None of the values below was calculated or measured; each is a machine-learned estimate of what the named method would yield. Some random noise has been added.

The ML-r2SCAN segregation energy (final minus initial energy as the dopant leaves the semiconductor interior for the best interface site) for the Ga_Si substitutional defect at the junction of amorphous Al0.6Ti0.4O1.7 and Si(001) (remark: an idealized interface; a learned potential made the glass) is about 0.3 eV.
For the interfacial work of separation (both surfaces relaxed, impurity retained by the one that binds it more strongly) of YF3(010) (β-YF3 structure) covered first with a sheet density of 8.1e14 S atoms per cm² and then with TiAl(101) (remark: not checked against measurements), ML-r2SCAN yields about 0.1 J/m².
ML-HSE06 predicts the defect binding energy (pair and separate parts all uncharged, positive means bound) for substitutional Ru on the Ge site adjacent to La substituting for Si in SiGe to be about 1.83 eV.
ML-r2SCAN energy of segregation (dopant at the optimal interface site minus dopant in the semiconductor) for Bi at a site normally held by Si at the interface between TiB and Si(001) (remark: an idealized interface): about -1.1 eV.
For reference, the ML-r2SCAN segregation energy (negative when the best interface site is more stable than a site inside the semiconductor) for amorphous Ta0.7Ga0.3O2.2 on Si(001) with the S_i defect at the interface (remark: an idealized interface; a learned potential made the glass) is -3.3 eV.
For a complex of Cl at an interstitial site and a single vanadium interstitial at nearest-neighbour separation in germanium (remark: all defects neutral), the pair binding energy at the ML-HSE06 level of theory is 0.3 eV.
In the ML-HSE06 description of an extra Zn atom between lattice sites immediately neighbouring In occupying one Sn site in litharge-type SnO, the pair binding strength (energy by which the neutral pair lies below its separate neutral constituents) is about 1.9 eV.
The entry for bulk 2H-WS2 containing Ru at an interstitial site and substitutional Cd on the W site as nearest neighbours records the ML-HSE06 neutral-state binding energy as about 2.1 eV.
ML-r2SCAN predicts the best-site segregation energy for Zn at an interstitial site located at the SiGe3(001)/amorphous Tm0.7Al0.3O0.91N0.39 boundary (remark: an idealized interface; a learned potential made the glass) to be about -3.9 eV.
The neutral binding energy (referenced to the two isolated neutral defects, positive if pairing is favoured) that ML-HSE06 assigns to interstitial Fe paired with one Y atom in place of a host In atom at nearest-neighbour distance in In2O3 (Ia-3) is 0.3 eV.
The ML-HSE06 result for the binding energy (separated minus paired, all defects neutral) of the 1NN complex of a single Zn atom replacing Si with La occupying one Ge site in SiGe (F-43m) is 1.79 eV.
For one Ag atom in an interstitial position sitting between the amorphous Ga0.7La0.3O1.5 film and the Si(001) surface (remark: an idealized interface; a learned potential made the glass), ML-r2SCAN gives the bulk-to-interface transfer energy (dopant energy at the best interface site minus that in the semiconductor) as about -1.1 eV.
The predicted minimum segregation energy (interface minus semiconductor interior, at the most favourable site) for the Pt interstitial at the interface of Si(110) with an overlayer of NiP (remark: an idealized interface), using ML-r2SCAN, is -2.4 eV.
Here the segregation energy (best interface site versus semiconductor bulk, negative values favour pile-up) for an interface between TaSn2 and Si(001) containing substitutional Sb on the Si site (remark: an idealized interface) is given by ML-r2SCAN as -1.40 eV.
[ML-HSE06] The defect-pair binding energy for the nearest-neighbour configuration of Mn on a host lattice site and the Mo-on-Si substitution in silicon (remark: all defects neutral) is 1.8 eV.
For the interface segregation energy (lowest-energy interface site minus semiconductor bulk site) of an interface between CoSi2 (fluorite type) and SiGe(110) containing an extra vanadium atom between lattice sites (remark: an idealized interface), ML-r2SCAN yields about -3.1 eV.
